Approximate values from a learned model for known or invented materials (not first-principles results).

When Pnma YF3(010) on I-42d CuPN2(100) is calculated with ML-r2SCAN+rVV10 with HSE06 band edges, the valence offset (film less substrate) is -4.7 eV.
When BaRaHf2F12 (R-3) is calculated with ML-HSE06, the electronic permittivity is 2.3.
When Fe3Pt2Ge(010) (Cmmm) is calculated with ML-RPBE, the adsorption energy of H by RPBE is -0.2 eV.
When Si0.89Mg0.06Ti0.05O0.99N0.63 glass is calculated with ML-r²SCAN (remark: a learned potential made the glass), the estimated gap with tail states is 2.2 eV.